ML estimates for known or invented materials:

Compound & Symmetry & Case & Functional & Result \\
\hline
Be$_{7}$C$_{2}$N$_{2}$ & P$\bar{4}$m2 & neutral vacancy on the N sublattice (V$_{\mathrm{N}}$), in the nitrogen-rich limit & ML-r²SCAN & defect formation energy 5.55 eV \\
GePd$_{5}$Ti & P4/mmm & - & ML-r²SCAN & estimated band gap 0.00 eV \\